Within ML-r2SCAN on a learned potential's paths, migration of the copper vacancy in CuMgF5 (#71) (ion charge: 2, path: the easiest) is found to have a migration energy barrier of 1.71 eV.
Within ML-r2SCAN with HSE06's shift, glassy aluminum niobium lanthanum oxide (Al0.73Nb0.23La0.04O1.73) (remark: a learned potential made the glass; this method failed a lab check) is found to have an estimated optical gap E_opt from Tauc extrapolation of 4.49 eV.
Within ML-r2SCAN+rVV10 with HSE06 band edges, ZnGeN2 (100) on a SrGd2O4 (001) substrate (remark: 4f levels left out) is found to have a valence band step from SrGd2O4 to ZnGeN2 of 0.90 eV.
Within ML-HSE06, LaBi7Ti6O24 (P1) is found to have a static dielectric constant ε0 of 76.
AgCd2GaS4 (Pmn21) was studied in ML-r2SCAN, where its static dielectric constant ε0 equals 9.0.
The (11-20) surface of KAl3SnP4 (R3m) (from the bulk band edges) was studied in ML-r2SCAN+rVV10, where its ionization potential equals 4.66 eV.
The (11-20) facet of Ca3RhBi3 (#161) was studied in an ML model of the study of adsorption in HSE06+D4 (starting from r2SCAN's structures), where its adsorption energy of sulfur from HSE06 with the D4 dispersion correction equals -1.86 eV.
The (31-2) surface of Y4FeAl (C2/m) was studied in ML-r2SCAN, where its DFT-r2SCAN NH3 adsorption energy equals -1.03 eV.